Compound & Symmetry & System & Theory & Remark & Result \\
\hline
monoclinic SnTe$_{2}$ & P2$_{1}$/c, no. 14 & - & ML-r²SCAN+rVV10 & - & predicted bandgap energy 0.75 eV \\
rhombohedral RaMnF$_{6}$ & R$\bar{3}$m, no. 166 & - & ML-r²SCAN+U and HSE06 & - & high-frequency dielectric constant 2.57 \\
Mn3Be4ZnCl12 & C2221 & (001) surface & ML-r²SCAN+U+rVV10 & - & ionization potential (IP) 6.56 eV \\
trigonal Zn$_{2}$Pd$_{7}$ & P$\bar{3}$1m, no. 162 & - & ML-r2SCAN & - & predicted bandgap energy 0.00 eV \\
La$_{4}$O$_{4}$Se$_{3}$(100)/ε-GaSe(0001) interface & - & - & ML-r²SCAN+rVV10 with HSE06 band edges & - & valence-band offset (La$_{4}$O$_{4}$Se$_{3}$ minus GaSe) 0.54 eV \\
SrAg$_{5}$(11$\bar{2}$1)/KO(010) stack, coincidence cell 4 & - & - & ML-r²SCAN+rVV10 with HSE06 band edges & this method failed a lab check & barrier height Φ$_{Bn}$ 1.85 eV \\
tetragonal FrSn$_{2}$Cl$_{5}$ & I4/mcm, no. 140 & - & ML-r²SCAN+rVV10 & - & modulus of elasticity in shear 10.0 GPa \\
Y$_{0.5}$La$_{0.5}$ScO$_{3}$/Ba$_{0.5}$Pb$_{0.5}$Sn$_{0.25}$Ti$_{0.75}$O$_{3}$ interface grown on BaTiO$_{3}$(001) & - & - & an ML model of a dielectric-dependent hybrid + SOC & this method failed a lab check & valence-band offset (La$_{0.5}$Y$_{0.5}$ScO$_{3}$ minus Ba$_{0.5}$Pb$_{0.5}$Sn$_{0.25}$Ti$_{0.75}$O$_{3}$) -0.59 eV \\
hexagonal Al & P6$_{3}$/mmc, no. 194 & dilute-limit Ru incorporation & ML-r2SCAN & - & enthalpy of dissolution of the solute from its elemental form -1.83 eV \\
a-Ge$_{22}$Sb$_{13}$Se$_{65}$ & - & - & ML-r²SCAN+rVV10 & a learned potential made the glass & E-modulus 16.1 GPa \\
R-3m Sr3P2O8(0001) on P42/mnm FeF2(110) & - & - & ML-r²SCAN+rVV10 & this method failed a lab check & work of separation 0.57 J m-2 \\
triclinic C$_{18}$H$_{24}$N$_{6}$O$_{6}$S$_{2}$ & P$\bar{1}$, no. 2 & ($\bar{1}$21) surface, from the bulk band edges & ML-r²SCAN+rVV10 & - & ionization potential (IP) 5.75 eV \\
hexagonal Sc$_{6}$Sn$_{2}$Si & P$\bar{6}$2m, no. 189 & - & ML-r2SCAN & - & resistivity ρ at 300 K 71 μΩ-cm \\
Pt$_{3}$Sn(111)/orthorhombic perovskite-type NaTaO$_{3}$(010) interface & - & - & ML-r²SCAN+rVV10 with HSE06 band edges & - & barrier height Φ$_{Bn}$ 0.94 eV \\
monoclinic Ho$_{3}$Si$_{2}$O$_{6}$Br$_{5}$ & C2/m, no. 12 & - & ML-r2SCAN & 4f levels left out & predicted bandgap energy 4.59 eV \\
Na(110)/rock salt-type NaF(110) interface & - & - & ML-r²SCAN+rVV10 with HSE06 band edges & - & barrier height Φ$_{Bn}$ 1.67 eV \\